Estimated by a model fitted to DFT

We ran surrogate HSE06 on a single F interstitial adjacent to the Na_i defect in monoclinic HfO2 and found that its binding energy when E_F lies at mid-gap is 0.67 eV.

We ran ML-estimated HSE06 on a nearest-neighbor pair of In in place of one Si atom and substitutional Cl on the Si sublattice in silicon and found that its binding energy (positive if they attract) (between neutral defects) is 2.41 eV.